Crystal; Symmetry; Case; Functional; Remark; Result
amorphous Y₀.₈Ti₀.₂O₁.₆ gate dielectric on monolayer WS₂; -; -; ML-r2SCAN with hybrid band edges; "a learned potential made the glass; this method failed a lab check"; conduction band offset (insulator minus the semiconductor) 2.80 eV
V (110) on a ZnAl₂O₄ (001) substrate; -; -; ML-r2SCAN+rVV10 with HSE06 band edges; -; n-type Schottky barrier 1.70 eV
Cs₃BeF₅; I4/mcm; -; ML-DFT-r2SCAN; -; average electron effective mass 0.48 m_0
C22H40N10O8; P2/c; -; ML-r2SCAN+rVV10; -; predicted bandgap 3.43 eV
In₃HfF₉; Cc; -; ML-DFT-r2SCAN; -; average electron effective mass 1.45 m_0
SrGeO₃/NaSbO₃ heterostructure on a (001) YGaO₃ substrate; -; -; an ML model of a dielectric-dependent hybrid with spin–orbit coupling; this method failed a lab check; VBO (first layer relative to the second layer) 0.99 eV
MoMnFe₄(100) surface; F4̄3m; -; ML-DFT-r2SCAN; -; energy of hydrogen adsorption with the regularized-restored SCAN (r²SCAN) functional -0.77 eV
Li2Sn2Se3; C2/m; (130) surface, from the bulk band edges; ML-r2SCAN+rVV10; -; ionization potential 4.23 eV
Au (111) on a MgWO₄ (010) substrate; -; -; ML-r2SCAN+rVV10; this method failed a lab check; reversible work per unit area to separate the interface into two free surfaces 0.54 J m⁻²
calcium magnesium metasilicate (CaMgSi₂O₆); C2/c; -; ML-PBEsol+U; -; ε∞ 2.98
CuPd (110) on a N-terminated Ta₂N (0001) substrate; -; -; ML-r2SCAN+rVV10; this method failed a lab check; reversible work per unit area to separate the interface into two free surfaces 2.16 J m⁻²
Pm-3m FeNi3(110) on Pm-3m TlBr(110); -; -; ML-r2SCAN+rVV10 with HSE06 band edges; this method failed a lab check; n-type Schottky barrier 0.04 eV
Nb₅Te₄ on GaP (110); -; -; ML-r2SCAN with HSE06 band edges; this method failed a lab check; n-type Schottky barrier 1.20 eV
K₀.₅Na₀.₅Ta₀.₅Nb₀.₅O₃/PbSnO₃ heterostructure on a (001) NdGaO₃ substrate; -; -; an ML model of a dielectric-dependent hybrid with spin–orbit coupling; this method failed a lab check; VBO (first layer relative to the second layer) -0.73 eV
amorphous Te57Al43 oxide; -; -; ML-r2SCAN with HSE06's shift; "a learned potential made the glass; this method failed a lab check"; predicted Tauc optical gap 3.85 eV
GaInP2; R3m; interstitial In, in the growth that favours it most; ML-r2SCAN with HSE06 band edges; further charges may be stable; formation energy (EF = Eg/2) 3.20 eV
Cr (110) on a ZnF₂ (110) substrate; -; -; ML-r2SCAN+rVV10 with HSE06 band edges; -; n-type Schottky barrier 1.46 eV
amorphous S65Ge26B9 oxynitride with 50% N; -; -; ML-r2SCAN+rVV10; a learned potential made the glass; per-atom formation energy -0.98 eV/atom
Ti₃OsIr; Cmcm; -; ML-DFT-r2SCAN; -; predicted bandgap 0.00 eV
Li4GdSbO6; C2; -; ML-DFT-r2SCAN; -; hole effective mass 3.3 m_0
monolayer Bi2Te3 on HfN(100); -; -; ML-r2SCAN+rVV10 with HSE06 band edges; this method failed a lab check; n-type Schottky barrier -0.89 eV
melt-quenched amorphous 93SrO–7BaO (mol%); -; -; ML-r2SCAN+rVV10; a learned potential made the glass; density ρ 4.44 g cm⁻³
Ba₃SnTi₂O₉; P3̄m1; -; ML-DFT-HSE06; -; predicted bandgap 4.17 eV
TiNbS₄ bilayer; -; -; ML-r2SCAN+rVV10; this method failed a lab check; energy per unit area required to separate the layers 0.349 J m⁻²